Machine-learning estimates, not calculations

We ran estimated r2SCAN+rVV10 on tetragonal hafnium dihydride (112)/orthorhombic calcium orthostannate (101) (remark: this method failed a lab check: work of separation) and found that its work of separation W_sep is 1.79 J/m2. We ran estimated r2SCAN+rVV10 on hexagonal Ti2AlC (0001)/rhombohedral Ca2AsI (0001) (remark: this method failed a lab check: work of separation) and found that its work of separation W_sep is 0.88 J/m2.